Estimated by a model fitted to DFT

formula; case; functional; remark; result
ZnTe (zinc telluride); vacancy-mediated copper diffusion on the zinc sublattice, triply negative; ML-r²SCAN; -; migration barrier 1.3 eV
Si (elemental silicon); substitutional silver atom paired with interstitial nitrogen; ML-HSE; shallow levels aren't counted; (0/−) charge transition level above the VBM 0.78 eV
fluorite ceric oxide; selenium at the oxygen position paired with interstitial chlorine; ML-HSE; -; E_b for Se_{O}× + Clᵢ× -> (Se_{O}–Clᵢ)× (isolated defects minus complex) 0.46 eV
4H-carborundum; aluminum at the carbon position paired with interstitial nitrogen; estimated HSE; shallow levels aren't counted; (−/2−) charge transition level below the CBM 0.44 eV